{"compound": "CaSr3SiN4", "space_group": "I41/a", "system": "Nd on Sr's site", "method": "ML-hybrid DFT (HSE06)", "remark": "further charges may be stable; 4f levels left out", "(+1/0) donor level above the valence band [eV]": 2.49}
{"compound": "cubic Be₃MoN₄", "space_group": "P-43m", "system": "native Be interstitial", "method": "ML-r²SCAN with HSE06 band edges", "remark": "further charges may be stable", "(+1/0) donor level above the valence band [eV]": 3.18}
{"compound": "cubic ordered Mg₀.₂₅Cd₀.₇₅O", "space_group": "P-43m", "system": "interstitial H atom", "method": "ML-DD-RSH-CAM", "remark": "further charges may be stable", "(+1/0) donor level above the valence band [eV]": 2.74}
{"compound": "cubic Ge", "space_group": "Fd-3m", "system": "As substitutional", "method": "ML-r²SCAN with HSE06 band edges", "remark": "further charges may be stable", "(+1/0) donor level above the valence band [eV]": 0.87}
{"compound": "tetragonal ordered Mg₀.₅Zn₀.₅SiAs₂", "space_group": "I-4", "system": "Al-for-Mg substitution", "method": "ML-DD-RSH-CAM", "remark": "further charges may be stable", "(+1/0) donor level above the valence band [eV]": 1.90}
{"compound": "monoclinic BaGeSiS₄", "space_group": "P2₁/m", "system": "Ga-for-Ge substitution", "method": "ML-hybrid DFT (HSE06)", "remark": "further charges may be stable", "(+1/0) donor level above the valence band [eV]": 1.46}
{"compound": "orthorhombic Au₂O(SeO₃)₂", "space_group": "Pba2", "system": "interstitial Sr atom", "method": "ML-DD-RSH-CAM", "remark": "further charges may be stable", "(+1/0) donor level above the valence band [eV]": 2.90}
{"compound": "tetragonal Zn₄BeTe₅", "space_group": "I-4", "system": "Te-on-Zn antisite", "method": "ML-r²SCAN+rVV10 with HSE06 band edges", "remark": "further charges may be stable", "(+1/0) donor level above the valence band [eV]": 0.48}
{"compound": "Bi2O3", "space_group": "C2/m", "system": "Zr on Bi's site", "method": "ML-PBE0", "remark": "further charges may be stable", "(+1/0) donor level above the valence band [eV]": 2.92}
{"compound": "Cd2SnSiN4", "space_group": "Pmn21", "system": "interstitial H", "method": "ML-DD-RSH-CAM", "remark": "further charges may be stable", "(+1/0) donor level above the valence band [eV]": 1.93}
{"compound": "monoclinic K₂MoO₄", "space_group": "C2/m", "system": "O-on-Mo antisite", "method": "ML-hybrid DFT (HSE06)", "remark": "further charges may be stable", "(+1/0) donor level above the valence band [eV]": 2.03}
{"compound": "monoclinic Ag₅Al₂Ge₄O₁₃F", "space_group": "P2₁/m", "system": "O vacancy", "method": "ML-hybrid DFT (HSE06)", "remark": "further charges may be stable", "(+1/0) donor level above the valence band [eV]": 0.89}
{"compound": "Ca2Zn4SiGe2N8", "space_group": "I-42d", "system": "Ge on Ca's site", "method": "ML-DD-RSH-CAM", "remark": "further charges may be stable", "(+1/0) donor level above the valence band [eV]": 1.62}
{"compound": "BeZnGe2As4", "space_group": "I-4", "system": "Al on Be's site", "method": "ML-DD-RSH-CAM", "remark": "further charges may be stable", "(+1/0) donor level above the valence band [eV]": 1.33}
{"compound": "orthorhombic Ca₂Sn", "space_group": "Pnma", "system": "Gd-for-Ca substitution", "method": "ML-hybrid DFT (HSE06)", "remark": "further charges may be stable; 4f levels left out", "(+1/0) donor level above the valence band [eV]": 0.41}
{"compound": "cubic ordered Cd₀.₇₅Zn₀.₂₅Se", "space_group": "P-43m", "system": "Tb-for-Cd substitution", "method": "ML-r²SCAN+rVV10 with HSE06 band edges", "remark": "further charges may be stable; 4f levels left out", "(+1/0) donor level above the valence band [eV]": 1.69}
{"compound": "monoclinic RbAcPtO₃", "space_group": "C2/m", "system": "Ac-on-Pt antisite", "method": "ML-hybrid DFT (HSE06)", "remark": "further charges may be stable", "(+1/0) donor level above the valence band [eV]": 1.72}
{"compound": "rhombohedral Ba₃Sc₄O₉", "space_group": "R-3m", "system": "Pr-for-Sc substitution", "method": "ML-hybrid DFT (HSE06)", "remark": "further charges may be stable; 4f levels left out", "(+1/0) donor level above the valence band [eV]": 0.51}
{"compound": "tetragonal ordered CdGe₀.₅Si₀.₅As₂", "space_group": "I-4", "system": "In-for-Cd substitution", "method": "ML-hybrid DFT (HSE06)", "remark": "further charges may be stable", "(+1/0) donor level above the valence band [eV]": 1.01}
{"compound": "monoclinic BaY₄Si₅O₁₇", "space_group": "P2₁/m", "system": "Hf-for-Y substitution", "method": "ML-r²SCAN with HSE06 band edges", "remark": "further charges may be stable", "(+1/0) donor level above the valence band [eV]": 5.83}
{"compound": "tetragonal BaGe₂As₂", "space_group": "P4₂mc", "system": "As vacancy", "method": "ML-DD-RSH-CAM", "remark": "further charges may be stable", "(+1/0) donor level above the valence band [eV]": 0.17}
{"compound": "orthorhombic Ba₂Bi₂O₇", "space_group": "Imma", "system": "Tm-for-Ba substitution", "method": "ML-hybrid DFT (HSE06)", "remark": "further charges may be stable; 4f levels left out", "(+1/0) donor level above the valence band [eV]": 1.44}
{"compound": "M-type HoTaO₄", "system": "W-for-Ta substitution", "method": "ML-DD-RSH-CAM", "remark": "further charges may be stable; 4f levels left out", "(+1/0) donor level above the valence band [eV]": 4.23}
{"compound": "monoclinic ZnSiO₃", "space_group": "C2/c", "system": "Ho-for-Zn substitution", "method": "ML-r²SCAN with HSE06 band edges", "remark": "further charges may be stable; 4f levels left out", "(+1/0) donor level above the valence band [eV]": 5.07}